Rough figures, taken from calculations and perturbed at random

crystal, symmetry, case, method, remark, result
4H-SiC, P63mc, B on C's site next to interstitial F, approximate HSE06, -, Eb (energy released on pairing) for (B_C–F_i)^{2-} from B_C^{-} + F_i^{-} -0.63 eV
hexagonal gallium nitride, -, pair made of the Ga vacancy and Ca substituting for Ga, approximate HSE06, Ca_Ga–v_Ga(+2) can rearrange into a lower defect; the host may rearrange around Ca_Ga–v_Ga(+2); Ca_Ga–v_Ga can rearrange into a lower defect, Eb (energy released on pairing) for (Ca_Ga–V_Ga)^{2+} from Ca_Ga^{+} + V_Ga^{+} 2.66 eV
IGZO, P2/m, "pair made of the Zn vacancy and Al substituting for Zn, alloy in an ordered configuration", approximate HSE06, the host may rearrange around Al_Zn–v_Zn(+2); a lower state of Al_Zn–v_Zn(+2) may be missing; the host may rearrange around v_Zn(+1); a lower state of v_Zn(+1) may be missing, Eb (energy released on pairing) for (Al_Zn–V_Zn)^{2+} from Al_Zn^{+} + V_Zn^{+} 0.1 eV
polar orthorhombic hafnium oxide, Pca21, pair made of F substituting for O and C substituting for O, approximate HSE06, -, Eb (energy released on pairing) for Fermi energy at the conduction band edge 0.33 eV